Surrogate-model predictions

| Crystal | Space group | System | Theory | Result |
|---|---|---|---|---|
| 2H-molybdenum disulfide | P63/mmc, No. 194 | La_Mo-P_S pair | ML-estimated hybrid DFT (HSE06) | pair binding energy for (La_Mo–P_S)^0 formed from La_Mo^+1 + P_S^-1 (> 0 is attractive) 1.06 eV |
| hafnon (hafnium silicate) | - | N_O-Re_Hf pair | surrogate hybrid DFT (HSE06) | pair binding energy for (N_O–Re_Hf)^-2 formed from N_O^-1 + Re_Hf^-1 (> 0 is attractive) 0.15 eV |
| monoclinic HfO2 | P21/c | W on Hf's site next to W on Hf's site | ML-predicted hybrid DFT (HSE06) | pair binding energy for (W_Hf–W_Hf)^+3 formed from W_Hf^+1 + W_Hf^+2 (> 0 is attractive) -0.14 eV |
| wurtzite AlN | P63mc | Sb on Al's site next to Si on Al's site | estimated hybrid DFT (HSE06) | pair binding energy for (Sb_Al–Si_Al)^-1 formed from Sb_Al^-2 + Si_Al^+1 (> 0 is attractive) 1.42 eV |
| theta-Al2O3 | C2/m | B on Al's site next to a vacancy of Al | surrogate hybrid DFT (HSE06) | pair binding energy for neutral pair from neutral constituents (> 0 is attractive) 0.45 eV |
| diamond cubic silicon | Fd-3m, No. 227 | Pd_Si-Cr_i pair | ML-hybrid DFT (HSE06) | pair binding energy for neutral pair from neutral constituents (> 0 is attractive) 1.64 eV |
| wurtzite gallium nitride | P63mc, No. 186 | Se_N-Y_Ga pair | ML-hybrid DFT (HSE06) | pair binding energy for (Se_N–Y_Ga)^+1 formed from Se_N^+1 + Y_Ga^0 (> 0 is attractive) -0.18 eV |
| 3C-gallium phosphide | - | Mo_Ga-W_Ga pair | ML-predicted hybrid DFT (HSE06) | pair binding energy for (Mo_Ga–W_Ga)^+1 formed from Mo_Ga^0 + W_Ga^+1 (> 0 is attractive) 0.31 eV |
| hexagonal boron nitride | - | Y_B-N_i pair | ML-hybrid DFT (HSE06) | pair binding energy for neutral pair from neutral constituents (> 0 is attractive) 1.51 eV |
| 2H-WSe2 | P63/mmc | B on W's site next to Ge on W's site | surrogate hybrid DFT (HSE06) | pair binding energy for Fermi level at the valence band maximum (> 0 is attractive) 0.23 eV |
| diamond-cubic germanium | - | Sr_Ge-Li_i pair | surrogate hybrid DFT (HSE06) | pair binding energy for (Sr_Ge–Li_i)^+1 formed from Sr_Ge^0 + Li_i^+1 (> 0 is attractive) 0.5 eV |
| monoclinic gallium oxide | - | Al_Ga-Na_Ga pair | estimated hybrid DFT (HSE06) | pair binding energy for Fermi level at the conduction band minimum (> 0 is attractive) 0.03 eV |
| InGaZnO4 | P2/m | Li on Zn's site next to Sr on In's site, an ordered alloy | ML-hybrid DFT (HSE06) | pair binding energy for (Li_Zn–Sr_In)^+2 formed from Li_Zn^+1 + Sr_In^+1 (> 0 is attractive) 0.39 eV |
| 4H-silicon carbide | - | Be_Si-Zn_C pair | surrogate hybrid DFT (HSE06) | pair binding energy for (Be_Si–Zn_C)^0 formed from Be_Si^-1 + Zn_C^+1 (> 0 is attractive) 2.82 eV |
| rutile GeO2 | P42/mnm | Sc on Ge's site next to interstitial Li | ML-estimated hybrid DFT (HSE06) | pair binding energy for neutral pair from neutral constituents (> 0 is attractive) 3.83 eV |
| quartz (silica) | P3221, No. 154 | F_O-P_O pair | ML-hybrid DFT (HSE06) | pair binding energy for Fermi level at the conduction band minimum (> 0 is attractive) 0 eV |